{"formula": "BaNiRh2", "sg": "R-3m", "xc": "ML-r²SCAN", "upper limit of the phonon spectrum [1/cm]": 255}
{"formula": "Co4Ge", "sg": "I4/m", "xc": "ML-r²SCAN", "upper limit of the phonon spectrum [1/cm]": 285}
{"formula": "NiCoMn2", "sg": "P4/mmm", "xc": "ML-r²SCAN", "upper limit of the phonon spectrum [1/cm]": 318}
{"formula": "Ag2Se2S", "sg": "C2/m", "xc": "ML-r2SCAN+rVV10", "upper limit of the phonon spectrum [1/cm]": 357}
{"formula": "AlIrY4", "sg": "F-43m", "xc": "ML-r²SCAN", "upper limit of the phonon spectrum [1/cm]": 235}
{"formula": "V3Si22Os3", "sg": "Cm", "xc": "ML-r²SCAN", "upper limit of the phonon spectrum [1/cm]": 516}
{"formula": "InBeRaSe3", "sg": "P21/m", "xc": "ML-r2SCAN+rVV10", "upper limit of the phonon spectrum [1/cm]": 525}
{"formula": "melilite-type ZnBa2Ge2OS6", "xc": "ML-r²SCAN", "upper limit of the phonon spectrum [1/cm]": 698}
{"formula": "BaAsP", "sg": "C2", "xc": "ML-r²SCAN", "upper limit of the phonon spectrum [1/cm]": 407}
{"formula": "Hf7AlPdC4", "sg": "C2", "xc": "ML-r²SCAN", "upper limit of the phonon spectrum [1/cm]": 645}
{"formula": "AgYBr4", "sg": "C2/m", "xc": "ML-r2SCAN+rVV10", "upper limit of the phonon spectrum [1/cm]": 229}
{"formula": "U2Zr7SiGe4B5", "sg": "P3m1", "xc": "ML-r²SCAN", "upper limit of the phonon spectrum [1/cm]": 629}
{"formula": "Ge2Te3Se", "sg": "Cm", "xc": "ML-r2SCAN+rVV10", "upper limit of the phonon spectrum [1/cm]": 282}
{"formula": "diarsenic tritelluride", "sg": "C2/m", "xc": "ML-r2SCAN+rVV10", "upper limit of the phonon spectrum [1/cm]": 213}
{"formula": "Zn2CsSr2P3", "sg": "P63/mmc", "xc": "ML-r²SCAN", "upper limit of the phonon spectrum [1/cm]": 314}
{"formula": "Pt9TaMg2", "sg": "P4/mmm", "xc": "ML-r²SCAN", "upper limit of the phonon spectrum [1/cm]": 272}
{"formula": "AgFe2Y5", "sg": "I-4", "xc": "ML-r²SCAN", "upper limit of the phonon spectrum [1/cm]": 200}
{"formula": "SnFeNi2", "sg": "P42/m", "xc": "ML-r²SCAN", "upper limit of the phonon spectrum [1/cm]": 257}
{"formula": "Sn10H6ZnN6NaO8", "sg": "P-1", "xc": "ML-r2SCAN+rVV10", "upper limit of the phonon spectrum [1/cm]": 3304}
{"formula": "AuMnPS4", "sg": "Pna21", "xc": "ML-r²SCAN", "upper limit of the phonon spectrum [1/cm]": 566}
{"formula": "InIrY4", "sg": "F-43m", "xc": "ML-r²SCAN", "upper limit of the phonon spectrum [1/cm]": 185}
{"formula": "VNa2Cl3", "sg": "Pnma", "xc": "ML-r2SCAN+rVV10", "upper limit of the phonon spectrum [1/cm]": 299}
{"formula": "colquiriite-type GaCaLiF6", "xc": "ML-r²SCAN", "upper limit of the phonon spectrum [1/cm]": 601}
{"formula": "Fe7B3", "sg": "P63mc", "xc": "ML-r²SCAN", "upper limit of the phonon spectrum [1/cm]": 656}